Estimates, from a fitted model

For each compound: ML-estimated coefficient of thermal conductivity [W/(m K)]; ML-estimated highest phonon frequency [cm⁻¹]; ML-estimated atomic volume [Å³]; ML-estimated point of fusion [kelvins]; ML-estimated hardness [HV]
Tb2NCl3 1.60, 451, 22.2, 1331, 289
Ba0.91Sr0.09F2 3.72, 292, 19.39, 1513, 140
CuBiSBr2 0.73, 284, 24.7, 762, 93
RbCo2Cl5 1.10, 332, 24.8, 757, 126
CoBr 3.02, 248, 21.9, 899, 125
CeNaZnAs2 [P-3m1] 1.97, 231, 23.8, 1401, 343
NbAg3Se4 0.99, 289, 27.5, 1089, 143
NaRb2I3 0.88, 118, 43.8, 803, 15.8
Ag0.1Bi0.05Cu0.88In0.95Te2 [I-42d] 2.18, 184, 30.0, 987, 177
Ca5In2P6 2.12, 353, 23.5, 1577, 410
SbSeClO [P4/nmm] 1.30, 655, 23.2, 591, 118
YTa3O9 2.35, 923, 12.13, 2181, 957
La0.09Ce0.91B6 42.6, 1269, 10.20, 2878, 3071
ZnEr6Te2 [P-62m] 2.91, 173, 26.9, 1743, 286
I4KMnRb 0.63, 170, 44.5, 729, 46.0
Co0.288Ca2.592Fe0.09Mn0.03Al2Si3O12 5.3, 1011, 10.38, 1846, 1247
SrRuF6 1.42, 628, 13.12, 927, 333
BaTl2S2 0.83, 241, 30.3, 1187, 77
CoSnSO6 3.95, 1137, 12.11, 1299, 529
Sr6HfO8 2.69, 552, 16.63, 2474, 585
Tb2.94Nb0.06Mg0.5SiS7 1.05, 542, 20.9, 1600, 487
K3Sb2Se2I5 0.413, 198, 38.8, 693, 45.0
ordered Rb0.5Na0.5HO 1.57, 2798, 12.98, 644, 146
MoNO2Li3 5.1, 822, 9.51, 1385, 665